In place of calculations or measurements, all entries below give a machine-learned model's estimate of what the named method would yield. Some random noise has been added.

Within the surrogate HSE06 approximation, the Eb (positive if bound) for neutral defects for a defect pair of a silver atom occupying a gallium lattice site and an iron interstitial defect (Ag_Ga–Feᵢ) in CuAu-type GaInAs₂ (ordered alloy) takes the value 1.47 eV.
In the case of Ni on Ga's site next to Sb on Ga's site in β-Ga2O3 (C2/m), the association energy for neutral pair from neutral constituents (> 0 is attractive) from surrogate HSE06 is about 0.3 eV.
Going by surrogate HSE06, the binding energy (positive if they attract) (between neutral defects) for Au on Y's site next to La on Y's site in cubic Y2O3 (Ia-3) should be 0.7 eV.
Based on surrogate r²SCAN, the relaxed work of separation for TiN(001) bonded to fluorite-type NiSi₂(110) with 11.0 atoms/nm² of N in between (remark: not checked against measurements) is estimated at about 0.0 J m⁻².
